Properties predicted by machine learning for materials that may not exist (not simulated directly):

When tetragonal CeB4 (cerium tetraboride) in P4/mbm, no. 127 is calculated with ML-r2SCAN, the bulk modulus of elasticity is 180 GPa.
We ran ML-r2SCAN on hexagonal La3IrAl3Ge2 in P-62m, no. 189 and found that its bulk modulus of elasticity is 80 GPa.
When LaNbO4 in P2/c is calculated with ML-r2SCAN, the bulk modulus of elasticity is 140 GPa.
When cubic HfCuSnAs2Ir2 in F-43m, no. 216 is calculated with ML-r2SCAN, the bulk modulus of elasticity is 152 GPa.
When tetragonal Rh5P7 in I4mm, no. 107 is calculated with ML-r2SCAN, the bulk modulus of elasticity is 192 GPa.
When monoclinic Rb3AuCl6 in C2/c, no. 15 is calculated with ML-r2SCAN+U+rVV10, the bulk modulus of elasticity is 17 GPa.
When rhombohedral CaTbPr6Mg8 in R3m, no. 160 is calculated with ML-r2SCAN, the bulk modulus of elasticity is 36 GPa.
We ran ML-r2SCAN+rVV10 on orthorhombic ordered Ba0.75Sr0.25S in Cmmm, no. 65 and found that its bulk modulus of elasticity is 48 GPa.
We ran ML-r2SCAN on CuZnSc4Se8 in F-43m and found that its bulk modulus of elasticity is 69 GPa.
We ran ML-r2SCAN on GeRuO3 in P21/c and found that its bulk modulus of elasticity is 176 GPa.
When orthorhombic CdCrHfS4 in Imma, no. 74 is calculated with ML-r2SCAN, the bulk modulus of elasticity is 79 GPa.
We ran ML-r2SCAN on La3FeB7 in Cmcm and found that its bulk modulus of elasticity is 129 GPa.
We ran ML-r2SCAN+U on monoclinic TeMnO(PO4) in Cc, no. 9 and found that its bulk modulus of elasticity is 60 GPa.
When monoclinic Dy6ZnSe2S3 in C2/m, no. 12 is calculated with ML-r2SCAN, the bulk modulus of elasticity is 84 GPa.
We ran ML-r2SCAN on rhombohedral Ba7Si(LaO3)6 in R-3, no. 148 and found that its bulk modulus of elasticity is 90 GPa.
We ran ML-r2SCAN on monoclinic BaGe(VO4)2 in C2/m, no. 12 and found that its bulk modulus of elasticity is 54 GPa.
We ran ML-r2SCAN on TaV2FeAs2 in P4/mmm and found that its bulk modulus of elasticity is 156 GPa.
We ran ML-r2SCAN on hexagonal MgVIn2CoSi in P63mc, no. 186 and found that its bulk modulus of elasticity is 92 GPa.
When hexagonal Zr3AlCrS7 in P63, no. 173 is calculated with ML-r2SCAN, the bulk modulus of elasticity is 70 GPa.
When tetragonal LuFe4B4 in P42/n, no. 86 is calculated with ML-r2SCAN, the bulk modulus of elasticity is 180 GPa.
When cubic VMnFeGa in F-43m, no. 216 is calculated with ML-r2SCAN, the bulk modulus of elasticity is 121 GPa.
We ran ML-r2SCAN on monoclinic Tl2(CN2)3 in C2/m, no. 12 and found that its bulk modulus of elasticity is 28 GPa.
We ran ML-r2SCAN on tetragonal Ba8AlIn7Ni8 in P4/mmm, no. 123 and found that its bulk modulus of elasticity is 29 GPa.
When orthorhombic Sr2V2ZnRh3 in Fmmm, no. 69 is calculated with ML-r2SCAN, the bulk modulus of elasticity is 79 GPa.
We ran ML-r2SCAN+U on Mg4FeNbO8 in P-1 and found that its bulk modulus of elasticity is 154 GPa.
We ran ML-r2SCAN on LiBeN2H5F4 in Pna21 and found that its bulk modulus of elasticity is 30 GPa.
We ran ML-r2SCAN+rVV10 on orthorhombic LiUSnS4 in Imma, no. 74 and found that its bulk modulus of elasticity is 47 GPa.
We ran ML-r2SCAN on monoclinic Ca2AgGa3 in Cm, no. 8 and found that its bulk modulus of elasticity is 57 GPa.
We ran ML-r2SCAN+rVV10 on BaSrRh2Zn2 in P4mm and found that its bulk modulus of elasticity is 31 GPa.
When LaReGeSi in P21/m is calculated with ML-r2SCAN, the bulk modulus of elasticity is 119 GPa.
When monoclinic BaH20C22S4O12 in C2/c, no. 15 is calculated with ML-r2SCAN+rVV10, the bulk modulus of elasticity is 16 GPa.
When rhombohedral CaFe in R-3m, no. 166 is calculated with ML-r2SCAN+rVV10, the bulk modulus of elasticity is 29 GPa.